Neural-network predictions for known or invented materials (not simulated directly)

Q: What does ML-DFT (r2SCAN) give for Ga2Mg15Gd18Si (space group #71)?
A: The universal elastic anisotropy (A_U) is 1.54.

Task: estimate the ML-r²SCAN+rVV10 result for C6H4N3LiO3S (space group P21/c).
Answer: universal elastic anisotropy (A_U) 3.2

Q: What does ML-r²SCAN+rVV10 give for SrRb4Br6 (space group #167)?
A: The universal elastic anisotropy (A_U) is 0.239.

Q: What does ML-DFT (r2SCAN) give for La7Ni12Ge11Ir4Au3 (space group #10)?
A: The universal elastic anisotropy (A_U) is 0.244.

Task: estimate the ML-DFT (r2SCAN) result for HfIn16Pb7O40 (space group #42).
Answer: universal elastic anisotropy (A_U) 0.237

Q: What does ML-DFT (r2SCAN) give for TaSe3 (space group #139)?
A: The universal elastic anisotropy (A_U) is 1.37.

Task: estimate the ML-DFT (r2SCAN) result for Co3IrMg4 (space group Cmme).
Answer: universal elastic anisotropy (A_U) 1.26

Q: What does ML-DFT (r2SCAN) give for Ag4SrF12 (space group #229)?
A: The universal elastic anisotropy (A_U) is 1.87.

Q: What does ML-DFT (r2SCAN) give for Al2GeTe2 (space group P4/mbm)?
A: The universal elastic anisotropy (A_U) is 1.34.

Q: What does ML-DFT (r2SCAN) give for Au6YLa2 (space group #15)?
A: The universal elastic anisotropy (A_U) is 1.06.

Q: What does ML-DFT (r2SCAN) give for W2Au9Sc3 (space group P-3m1)?
A: The universal elastic anisotropy (A_U) is 0.96.

Task: estimate the ML-DFT (r2SCAN) result for In8Sr3P4 (space group #139).
Answer: universal elastic anisotropy (A_U) 0.38

Task: estimate the ML-DFT (r2SCAN) result for Pd3In8Tl6Ba6 (space group #74).
Answer: universal elastic anisotropy (A_U) 0.276

Q: What does ML-DFT (r2SCAN) give for BiAg5 (space group #65)?
A: The universal elastic anisotropy (A_U) is 1.12.

Task: estimate the ML-DFT (r2SCAN) result for B13Ir3 (space group #167).
Answer: universal elastic anisotropy (A_U) 0.44

Task: estimate the ML-DFT (r2SCAN) result for La6Zn3Co3Cu2Ag4 (space group P-62m).
Answer: universal elastic anisotropy (A_U) 0.277

Q: What does ML-r²SCAN+U give for SnMn2Sr3O9 (space group #5)?
A: The universal elastic anisotropy (A_U) is 0.058.

Q: What does ML-DFT (r2SCAN) give for Sc5Fe (space group C2/m)?
A: The universal elastic anisotropy (A_U) is 0.45.

Q: What does ML-DFT (r2SCAN) give for GaInAlF9 (space group #150)?
A: The universal elastic anisotropy (A_U) is 1.91.

Task: estimate the ML-r²SCAN+rVV10 result for Bi2SbTe (space group R-3m).
Answer: universal elastic anisotropy (A_U) 8.8

Task: estimate the ML-DFT (r2SCAN) result for Hf9Th4Mg (space group P63/mmc).
Answer: universal elastic anisotropy (A_U) 0.098

Q: What does ML-DFT (r2SCAN) give for AuHf2C (space group #166)?
A: The universal elastic anisotropy (A_U) is 0.79.

Task: estimate the ML-DFT (r2SCAN) result for In7Tl3S12 (space group #4).
Answer: universal elastic anisotropy (A_U) 0.51

Q: What does ML-DFT (r2SCAN) give for Ta4ZrGeSn2 (space group #140)?
A: The universal elastic anisotropy (A_U) is 0.218.

Q: What does ML-DFT (r2SCAN) give for YScPt2 (space group P4/mmm)?
A: The universal elastic anisotropy (A_U) is 0.089.

Task: estimate the ML-DFT (r2SCAN) result for WAg2Se4 (space group #121).
Answer: universal elastic anisotropy (A_U) 1.40

Task: estimate the ML-DFT (r2SCAN) result for Ba4In4Ga3Ag5SbPd4 (space group #99).
Answer: universal elastic anisotropy (A_U) 1.13

Q: What does ML-DFT (r2SCAN) give for MgSeO3 (space group #62)?
A: The universal elastic anisotropy (A_U) is 0.251.

Q: What does ML-DFT (r2SCAN) give for AuZr2Ni2 (space group #12)?
A: The universal elastic anisotropy (A_U) is 0.67.

Q: What does ML-r²SCAN+rVV10 give for Ba2SrSi2Pd3 (space group #3)?
A: The universal elastic anisotropy (A_U) is 0.93.

Task: estimate the ML-DFT (r2SCAN) result for Ca3Sc6PtP2 (space group R-3m).
Answer: universal elastic anisotropy (A_U) 1.40

Q: What does ML-DFT (r2SCAN) give for Sr2CaMg (space group P4mm)?
A: The universal elastic anisotropy (A_U) is 1.25.